Nb(110)/La2O2S(01-11) interface / ML-r2SCAN+rVV10 with HSE06 band edges (remark: this method failed a lab check) / electron injection barrier: 0.75 eV
MgNp3Cd2Cl18 [P-3m1] / ML-r2SCAN+rVV10 / conduction-band effective mass: 20.5 m_e
Au(001) on PdCoO2(01−11) (delafossite structure) / ML-r2SCAN+rVV10 (remark: this method failed a lab check) / interfacial work of separation: 1.64 J/m²
CsRb2CaF5 [Immm] / ML-DFT-r2SCAN / conduction-band effective mass: 0.54 m_e
Ca2PN3 [Cmc21], Ca self-interstitial (Ca_{i}), in the growth that favours it most / ML-r2SCAN with HSE06 band edges (remark: further charges may be stable) / defect formation energy with E_F halfway between the VBM and CBM: 5.07 eV
RhTe2/1L-α-In2Se3 (tetrahedral In down) / ML-r2SCAN+rVV10 / rigid work of separation: 0.28 J/m²
Mn [P4132], isolated Ta impurity / ML-DFT-r2SCAN / heat of solution with respect to the pure elemental solute: 0.11 eV
zinc-blende MgS, Mg vacancy migration, ion charge: 2, path: the easiest / ML-r2SCAN on a learned potential's paths / migration energy ΔE_m: 0.84 eV
BaAu2As4 [Fddd], Au vacancy (V_{Au}) / ML-DFT-HSE06 (remark: further charges may be stable) / (0/1-) thermodynamic transition level above the valence band edge: 0.02 eV
amorphous Ge47S17Sb15Se21 / ML-r2SCAN with HSE06's shift (remark: a learned potential made the glass; this method failed a lab check) / predicted optical band gap (Tauc): 0.55 eV
Ca4Al3NiO12 [P2], at 300 K / ML-r2SCAN+U / lattice thermal conductivity without isotope scattering: 5.6 W/m·K
TiW2O7 [P21] / ML-DFT-r2SCAN / ε_∞: 10.6